Formula  Method  Remark  Interfacial work of separation [J/m2]
orthorhombic Ca$_{2}$Ga$_{2}$O$_{5}$(010) with a hexagonal TaS$_{2}$(0001) overlayer  ML-r²SCAN+rVV10  this method failed a lab check  0.5
tetragonal BaMoO$_{4}$(101) with a CrB-type NiB(110) overlayer  ML-r²SCAN+rVV10  this method failed a lab check  0.8
cubic LaPd$_{3}$(110) with a cubic ZnSe(110) overlayer  ML-r²SCAN+rVV10  this method failed a lab check  1.7
hexagonal V$_{2}$AlC(0001) with a hexagonal WSe$_{2}$(0001) overlayer, coincidence cell 2  ML-r²SCAN+rVV10  this method failed a lab check  1.7
pyrite-type PdSb$_{2}$(100) with a body-centered cubic Li(110) overlayer  ML-r²SCAN+rVV10  this method failed a lab check  1.8
tetragonal BiOCl(001) with a tetragonal NbAs(001) overlayer  ML-r²SCAN+rVV10  this method failed a lab check  1.4
cubic Cu$_{3}$VS$_{4}$(110) with an orthorhombic PdSi(101) overlayer  ML-r²SCAN+rVV10  this method failed a lab check  1.2
monoclinic CuAl(11-2) with a NiAs-type RhTe(10-10) overlayer  ML-r²SCAN+rVV10  this method failed a lab check  1.9
tetragonal BaS$_{3}$(100) with a rhombohedral YI$_{3}$(0001) overlayer  ML-r²SCAN+rVV10  this method failed a lab check  0.2
trigonal Mg$_{3}$Nb$_{6}$O$_{11}$(0001) with a rhombohedral CrCl$_{3}$(0001) overlayer  ML-r²SCAN+rVV10  this method failed a lab check  1.1
tetragonal RuIn$_{3}$(101) with a corundum-type Cr$_{2}$O$_{3}$(01-12) overlayer  ML-r²SCAN+rVV10  this method failed a lab check  1.3
P63/mmc NiSb(0001) on Pn-3m Al2F(111)  ML-r²SCAN+rVV10  this method failed a lab check  2.3